Crystal & Space group & Case & Functional & Remark & Ionization energy [eV] \\
\hline
Tm(OH)2F & P21/m & (20-1) surface, from the bulk band edges & ML-r²SCAN+rVV10 & 4f levels left out & 6.8 \\
CdBeSiS4 & I-4 & (100) surface, from the bulk band edges & ML-HSE06 & - & 7.6 \\
(101)-oriented C11H16O8 surface & P2_1, no. 4 & from the bulk band edges & ML-r2SCAN & - & 6.5 \\
(2-1-13)-oriented Rb2BaOsO6 surface & R-3, no. 148 & from the bulk band edges & ML-r2SCAN & - & 5.2 \\
strontium borophosphate (SrBPO5) & P3_121, no. 152 & (10-10) surface, from the bulk band edges & ML-r2SCAN & - & 7.7 \\
(100)-oriented Ge2Bi3Sb3CO18 surface & P-1, no. 2 & from the bulk band edges & ML-r2SCAN & - & 7.0 \\
(131)-oriented Sc2Se2O surface & C2/m, no. 12 & from the bulk band edges & ML-HSE06 & - & 5.7 \\
(001)-oriented LuMoO4Br surface & P-1, no. 2 & from the bulk band edges & ML-r2SCAN & - & 7.8 \\
Sn2N2Se & P-3m1 & (0001) surface, from the bulk band edges & ML-r2SCAN & - & 6.5 \\
(110)-oriented Sr3ZrTe5 surface & I4/mcm, no. 140 & from the bulk band edges & ML-r²SCAN+rVV10 & - & 4.3 \\
bismuth zinc titanate (Bi2ZnTiO6) & C2/m, no. 12 & (20-1) surface, from the bulk band edges & ML-r2SCAN & - & 5.7 \\
(001)-oriented KGdTe2O8 surface & P-1, no. 2 & from the bulk band edges & ML-HSE06 & - & 6.8 \\
(110)-oriented LiMgHgBi surface & F-43m, no. 216 & from the bulk band edges & ML-r2SCAN & - & 4.0 \\
(103)-oriented Sr3Bi2O6 surface & I4/mmm, no. 139 & from the bulk band edges & ML-r²SCAN+U & - & 3.2 \\
barium cyanamide (BaCN2) & R-3, no. 148 & (21-31) surface, from the bulk band edges & ML-HSE06 & - & 4.8 \\
(102)-oriented Nd5O2NTe4 surface & P-4, no. 81 & from the bulk band edges & ML-HSE06 & 4f levels left out & 4.8 \\
(11-20)-oriented SrCaHf2C2O2 surface & P6_3mc, no. 186 & from the bulk band edges & ML-HSE06 & - & 3.0 \\
(110)-oriented InLu2AlO6 surface & C2/c, no. 15 & from the bulk band edges & ML-HSE06 & - & 6.9 \\
YAg3Cl6 & R-3 & (0001) surface, from the bulk band edges & ML-r²SCAN+rVV10 & - & 7.2 \\
(010)-oriented IrV3O9 surface & P-1, no. 2 & from the bulk band edges & ML-HSE06 & - & 7.5 \\
(001)-oriented Mg2GaRuO6 surface & P2_1/c, no. 14 & from the bulk band edges & ML-HSE06 & - & 6.6 \\
(001)-oriented ScIn7Ag2P2N12 surface & P4/nmm, no. 129 & from the bulk band edges & ML-HSE06 & - & 4.8 \\
(100)-oriented Ca3Cd2Ge2P5N3 surface & C2, no. 5 & from the bulk band edges & ML-r2SCAN & - & 4.0 \\
barium germanate (BaGeO3) & R-3, no. 148 & (0001) surface, from the bulk band edges & ML-r2SCAN & - & 3.2 \\
(100)-oriented BaCrF4 surface & C2/m, no. 12 & from the bulk band edges & ML-r²SCAN+U & - & 4.9 \\
(11-20)-oriented FrLaMnSe3 surface & P3m1, no. 156 & from the bulk band edges & ML-r²SCAN+rVV10 & - & 4.9 \\
(110)-oriented TiGe2O4 surface & P4_2/mbc, no. 135 & from the bulk band edges & ML-HSE06 & - & 5.3 \\
Y2(SO3)(SO4)(PoO3) & P2_1/c, no. 14 & (001) surface, from the bulk band edges & ML-r2SCAN & - & 7.1 \\
BaSr5Hf5S16 & C2221 & (110) surface, from the bulk band edges & ML-HSE06 & - & 5.9 \\
(10-10)-oriented Sr3Al3SbSi2O14 surface & P321, no. 150 & from the bulk band edges & ML-r2SCAN & - & 7.3 \\
Ag2HgSnTe2S2 & C2 & (100) surface, from the bulk band edges & ML-r²SCAN+rVV10 & - & 5.1 \\
Al2(La3O7)(OH) & Pnma, no. 62 & (001) surface, from the bulk band edges & ML-HSE06 & - & 6.2 \\